Estimates for ideal, clean interfaces

## fcc Cu(111)/hexagonal Li₃P(10-10)
ML-r²SCAN+rVV10 results
remark: this method failed a lab check: work of separation
work of separation: 1 J/m²

## cubic CoGa(110)/cubic Rb₂Te(110)
ML-r²SCAN+rVV10 results
remark: this method failed a lab check: work of separation
work of separation: 0.6 J/m²

## cubic Fe(100)/tetragonal Ti₅Si₄(001)
ML-r²SCAN+rVV10 results
work of separation: 4.2 J/m²

## trigonal MgI₂(0001)/tetragonal LaOBr(001)
ML-r²SCAN+rVV10 results
work of separation: 0.2 J/m²